Approximate values from a learned model for real and hypothetical materials (not simulated directly)

ML-r²SCAN+rVV10 run on VH6C4O4 (space group #11), (100)-oriented surface finished: specific surface energy = 0.15 J m⁻²
ML-HSE06 + SOC run on zinc selenide/InGaSb (25% In) heterojunction on a (001) InAs substrate (remark: this method failed a lab check) finished: CBM of the second layer relative to the first layer = 0.24 eV
ML-HSE06 + SOC run on AlAs0.6875P0.3125/In0.5625Al0.4375P on In0.6875Al0.3125As(001) (remark: this method failed a lab check) finished: CBM of the second layer relative to the first layer = 0.21 eV
ML-r²SCAN+rVV10 with HSE06 band edges run on ZnK2GeSe4 (space group #121), lithium-on-germanium substitution (Li(Ge)) (remark: further charges may be stable) finished: (0/-) level relative to the valence band maximum = 0.94 eV